At the ML model of a learned potential level, silicon yttrium lanthanum oxide glass (Si0.41Y0.31La0.28O1.705) shows a specific mass of 4.55 g/cm^3.

At the ML-r²SCAN level, the zirconium gold nitride Zr3Au2N in No. 213 shows a ΔHf of -0.98 eV per atom.

At the ML-r²SCAN level, K2ZnSr4O14·2H2O in No. 2 (remark: without LO-TO splitting) shows a highest Γ-point phonon frequency of 3593 cm^-1.

At the ML-r²SCAN with HSE06 band edges level, Nb4N5 on a H-terminated diamond(110) substrate (remark: this method failed a lab check) shows an n-type Schottky barrier height of 4.59 eV.